Estimates, from a fitted model

Columns: ML-estimated bandgap [eV]; ML-estimated zero-frequency dielectric constant; ML-estimated atomic volume [Å³]; ML-estimated temperature of fusion [K]
Eu2MnGe2S4.8Te1.2O: 2.05 10.7 24.4 1200
K2TiI6: 1.07 10.6 39.6 740
GdC0.08N0.92: 1.14 42.3 15.48 2500
Ba1.9Eu0.1BiSbO6: 2.63 27.9 15.67 1800
Mo0.97Zn2W0.03SeO7: 4.27 8.6 14.00 1000
SrTi0.6Ge0.4As2O8: 3.31 11.9 13.59 1300
Ne0.8V0.2: 8.11 4.25 16.95 110
RbSmTe2: 2.21 11.4 38.0 1500
SiH2GaCl3: 5.48 5.1 21.8 320
NdZn0.9Co0.1AsO [P4/nmm]: 1.53 23.7 18.05 1700
Li2Al2GeSe6: 2.82 8.5 23.9 1100
RbFe2CuS2Cl5: 1.75 7.0 24.1 710
Cd0.9Zn2.1As2: 0.59 25.6 20.7 1100
InCuSe0.63S1.37 [I-42d]: 1.28 11.5 22.1 1300
Sr2Y3PRu2O13: 1.54 14.0 12.88 1900
Bi1.5Sb0.5Te0.74Se2.26 [R-3m]: 0.28 143 29.3 940
KScSi2S2O10: 5.91 6.9 14.03 1200
Cs0.8Rb0.2Sn2Cl5: 3.97 19.4 30.6 600
Rb2Zn5Cd3Sb6: 0.34 19.4 27.9 890
Cs0.92Rb0.08Cl: 7.99 6.8 36.1 890
Tl2Te0.94Ti0.06Br6: 1.97 15.9 32.9 720
KTa2SbS6 [P21]: 1.22 27.1 23.8 1200
KGe5ScO12: 4.83 9.4 13.82 1600
RbCe2CuSe4: 1.55 12.5 28.3 1500